# Estimates from a network trained on simulations for real and hypothetical materials

Crystal; Theory; Remark; Hole barrier [eV]
FeRh(100)/SrSe(100) stack; ML-r²SCAN+rVV10 with HSE06 band edges; this method failed a lab check; 2.22
body-centered cubic W(100)/Ba3V2O8(0001) stack; ML-r²SCAN+rVV10 with HSE06 band edges; this method failed a lab check; 4.93
NbAs(001)/BP(110) stack, coincidence cell 2; ML-r²SCAN+rVV10 with HSE06 band edges; this method failed a lab check; 0.62
Mg(0001)/YN(100) stack; ML-r²SCAN+rVV10 with HSE06 band edges; this method failed a lab check; 1.25
Ti2AlC(0001)/TbLuO3(100) [Pnma] stack; ML-r²SCAN+rVV10 with HSE06 band edges; "this method failed a lab check; 4f levels left out"; 4.60
TiO(001)/Cu2ZnSiTe4(001) stack; ML-r²SCAN+rVV10 with HSE06 band edges; this method failed a lab check; 0.48
Pnma Cr3C2(001) on Fd-3m Ca2Nb2O7(110); ML-r²SCAN+rVV10 with HSE06 band edges; this method failed a lab check; 2.35
Fe4N(110)/Na3As(10-11) stack; ML-r²SCAN+rVV10 with HSE06 band edges; this method failed a lab check; 1.12
Mo2GaC(0001)/BeSe(110) stack; ML-r²SCAN+rVV10 with HSE06 band edges; this method failed a lab check; 2.13
MgCu2(110)/GeF2(011) stack; ML-r²SCAN+rVV10 with HSE06 band edges; this method failed a lab check; 3.11
TaN(11-20) [P-6m2]/CaMg2Bi2(0001) stack; ML-r²SCAN+rVV10 with HSE06 band edges; this method failed a lab check; 0.02
LaPb3(110)/Ga2Se3(010) stack; ML-r²SCAN+rVV10 with HSE06 band edges; this method failed a lab check; 1.36
Co2Si(001)/RbTmO2(0001) stack; ML-r²SCAN+rVV10 with HSE06 band edges; "this method failed a lab check; 4f levels left out"; 0.74
I4/m Ti4O5(101) on I41/amd TbVO4(110); ML-r²SCAN+rVV10 with HSE06 band edges; "this method failed a lab check; 4f levels left out"; 3.95
Pt3Te4(0001)/cubic GaN(110) stack; ML-r²SCAN+rVV10 with HSE06 band edges; this method failed a lab check; 1.58
Ga(001)/Sc2Te3(001) stack; ML-r²SCAN+rVV10 with HSE06 band edges; this method failed a lab check; 0.14